Crystal  Symmetry  Functional  Result
Ba2Bi2O5  P21/c  ML-DFT-r2SCAN  r2SCAN electronic dielectric constant 4.88
NaMgCrF6  P-31c, no. 163  ML-r²SCAN+U and PBEsol+U  ion-clamped dielectric constant 2.10